These calculated values have been blurred a little, so none is exact

According to approximate r2SCAN, Br(i) in the -1 charge state in ZnS [F-43m] (zinc-blende) has a kinetic barrier to long-range diffusion (in all three dimensions) of 0.29 eV.
At the approximate HSE06 level, the H interstitial and the O monovacancy side by side in rutile GeO2 (remark: the atom fills the vacancy) shows a pair binding energy (v_O(0) + H_i(+1) → v_O–H_i(+1)) of 1.23 eV.
At the approximate HSE06 level, N at an O site paired with a missing O atom in hafnon (HfSiO4) shows a location of ε(-1/-3) above the valence band edge of 6.18 eV.
According to approximate HSE06, the B_Si-V_Si complex in 4H-SiC [P63mc] (remark: B_Si–v_Si(-4) may not be converged; B_Si–v_Si can rearrange into a lower defect; v_Si can rearrange into a lower defect) has a charge-conserving binding energy for B_Si(-1) + v_Si(-3) → B_Si–v_Si(-4) of -1.1 eV.